Surrogate-model predictions

formula  case  theory  remark  transition level above valence band (+1/0) [eV]
ferroelectric orthorhombic HfO$_2$  Li-Nb pair (Li$_\text{i}$–Nb$_\text{Hf}$)  surrogate DFT-HSE06  shallow levels aren't counted  4.24